Rough figures, taken from calculations and perturbed at random

Calculations on the B_Al-H_i pair in wurtzite AlN with approximate HSE06 yield a binding energy for all-neutral constituents of 1.19 eV.
Calculations on the F_C-Sc_Si pair in 4H-SiC (space group P63mc) with approximate HSE06 yield an energy lowering upon pairing, F_C(+1) + Sc_Si(-1) → F_C–Sc_Si(0) of 1.71 eV.
With approximate HSE06, we obtain for a single Zn vacancy next to the O vacancy in wurtzite ZnO (space group P63mc) a binding energy with pair and constituents neutral of 3.59 eV.
With approximate HSE06, we obtain for the H_i-O_i complex in monoclinic HfO2 a binding energy of the +2 complex of -0.03 eV.
Calculations on the 1NN complex of Se at a site normally held by P with Cd at a site normally held by In in zinc-blende InP (space group F-43m) with approximate HSE06 yield a binding energy in the neutral charge state of 2.23 eV.
With approximate HSE06, we obtain for Al in place of one Hf atom next to a V_O vacancy in HfZrO4 (space group Pc) (an ordered alloy) a binding energy (positive if they attract) (Al_Hf(-1) + v_O(+1) → Al_Hf–v_O(0)) of 0.71 eV.
With approximate HSE06, we obtain for C substituting for O and Hf at a site normally held by Si side by side in α-quartz SiO2 a neutral binding energy of -0.41 eV.
Calculations on N substituting for O directly beside N substituting for O in rutile SnO2 with approximate HSE06 yield an energy gain upon N_O(0) + N_O(+3) → N_O–N_O(+3) of 3.18 eV.
Calculations on the first-neighbour pair formed by substitutional As on the Ga site and the Ga-on-As substitution in zinc-blende GaAs (space group F-43m) with approximate HSE06 yield a binding energy (Fermi level at mid-gap) of 2.43 eV.
Calculations on one As atom in place of a host Ge atom and the As_Ge substitutional defect side by side in rutile GeO2 with approximate HSE06 yield a neutral-state association energy of 1.81 eV.
Calculations on a complex of a P_Ge substitution and an oxygen interstitial in germanium with approximate HSE06 yield a fixed-charge binding energy for P_Ge(+1) + O_i(0) → P_Ge–O_i(+1) of 0.69 eV.
Calculations on N substituting for O next to Y on the Zr site in zircon, ZrSiO4 with approximate HSE06 (remark: N_O–Y_Zr(+4) may not be converged; the host may rearrange around N_O–Y_Zr(+4); N_O(+5) can rearrange into a lower defect; N_O(+5) may not be converged; the host may rearrange around N_O(+5)) yield a Fermi-level-dependent binding energy at the valence band's top of 1.74 eV.
Calculations on Ti on Mo's site next to interstitial H in bulk 2H-MoS2 with approximate HSE06 yield a binding energy (attraction positive) for Ti_Mo(-2) + H_i(+1) → Ti_Mo–H_i(-1) of 0.87 eV.
With approximate HSE06, we obtain for the Ca_Ga-V_Ga complex in hexagonal GaN (remark: Ca_Ga–v_Ga(+1) can rearrange into a lower defect; the host may rearrange around Ca_Ga–v_Ga(+1); Ca_Ga–v_Ga can rearrange into a lower defect) a stabilization energy of the pair in Ca_Ga(0) + v_Ga(+1) → Ca_Ga–v_Ga(+1) of 2.42 eV.
Calculations on F on O's site next to Si on Zr's site in monoclinic ZrO2 with approximate HSE06 (remark: some electrons of Si_Zr(-2) may be the host's own) yield a pair binding energy at total charge -1 of 0.57 eV.
Calculations on F substituting for O with Sr occupying one La site as its nearest neighbour in hexagonal La2O3 with approximate HSE06 yield an association energy for F_O(+1) + Sr_La(0) → F_O–Sr_La(+1) of -0.12 eV.
With approximate HSE06, we obtain for the S-on-O substitution paired with N substituting for O at nearest-neighbour distance in beta-Ga2O3 (space group C2/m) an energy released by the reaction N_O(-1) + S_O(0) → N_O–S_O(-1) of 0.51 eV.
Calculations on a lithium atom occupying a magnesium site paired with a hydrogen interstitial in B1 MgO with approximate HSE06 yield a binding energy (positive if they attract) (between neutral defects) of 6.8 eV.
With approximate HSE06, we obtain for Ga on Sn's site next to Ga on Sn's site in α-SnO an energy lowering upon pairing, Ga_Sn(0) + Ga_Sn(0) → Ga_Sn–Ga_Sn(0) of 0.45 eV.
Calculations on a single O interstitial and Si substituting for N on neighbouring sites in beta-Si3N4 with approximate HSE06 (remark: Si_N–O_i can rearrange into a lower defect; the host may rearrange around O_i(-2)) yield a pair binding energy (Si_N(-1) + O_i(-2) → Si_N–O_i(-3)) of 0.12 eV.
With approximate HSE06, we obtain for a nearest-neighbor pair of an extra, interstitial O atom and F replacing an O atom in sapphire (Al2O3) (remark: F_O–O_i(0) has rearranged away from the named sites) a binding energy of the neutral pair of 4.78 eV.
Calculations on the P_C-H_i pair in diamond (C) with approximate HSE06 yield a neutral-state association energy of 3.26 eV.
With approximate HSE06, we obtain for the Al_Si-P_Si complex in sinoite (Si2N2O) a binding energy (positive if they attract) (Al_Si(0) + P_Si(+1) → Al_Si–P_Si(+1)) of 0.5 eV.